Machine-learning estimates, not calculations

Crystal & Space group & Case & Method & Result \\
\hline
Ge-I & - & oxygen–bismuth complex (O_i–Bi_Ge) & ML-hybrid DFT (HSE06) & binding energy (positive if they attract) (between neutral defects) 0.01 eV \\
wurtzite AlN & P6_3mc, #186 & carbon–arsenic complex (C_i–As_N) & ML-estimated hybrid DFT (HSE06) & binding energy (positive if they attract) (As_N(0) + C_i(-1) → As_N–C_i(-1)) 0.63 eV \\
tetragonal Hf1 O4 Si1 & I4_1/amd, #141 & niobium–magnesium complex (Nb_Hf–Mg_Si) & ML-estimated hybrid DFT (HSE06) & binding energy (positive if they attract) (Mg_Si(-1) + Nb_Hf(+1) → Mg_Si–Nb_Hf(0)) 0.9 eV \\
monoclinic hafnium zirconium oxide (HfZrO4) & Pc, #7 & tungsten–boron complex (W_Hf–B_Hf), ordered alloy structure & surrogate hybrid DFT (HSE06) & binding energy (positive if they attract) (B_Hf(-1) + W_Hf(0) → B_Hf–W_Hf(-1)) 0.25 eV \\